Estimates, from a fitted model

Columns: ML-estimated formation enthalpy [eV per atom]; ML-estimated bulk modulus [GPa]; ML-estimated volume per atom [Å³/atom]
Dy3Ga3CO11 | -2.91, 150, 11.80
P₄W₅ | -0.39, 250, 14.72
LaCu₄Si | -0.32, 100, 15.95
SrBrI | -2.24, 25, 35.2
CsInGeI₂Br₄ | -0.99, 11, 38.5
Fm-3m GaCo2Ge | -0.29, 180, 11.90
Ta4Cu12S13 | -0.66, 52, 18.92
Nb₅Pb₃ | -0.04, 130, 20.0
LiSe2 | -0.66, 33, 21.0
HfIr₂ | -0.72, 270, 16.33
NiF5 | -1.33, 20, 12.08
Cu3AuSe2 | -0.16, 75, 17.57
HfP | -1.44, 160, 17.66
CuSeO₄ | -0.82, 54, 12.29
Cmce Nb₃I₇ | -0.61, 22, 32.6
Y₄TiMo₅O₁₈ | -2.88, 160, 12.11
Mn₂Fe₆Sn₅ | -0.05, 79, 16.12
Sr3N2 | -0.70, 61, 22.8
TiGa₂ | -0.44, 110, 15.83
TbIO | -3.00, 41, 24.0
ZnH₄(FO)₂ | -1.58, 33, 8.93
InPd₃ | -0.48, 160, 15.71
TiSiNi₂ | -0.66, 180, 12.09
Ta₀.₀₂Ti₀.₉₈C₀.₉ | -0.98, 240, 10.67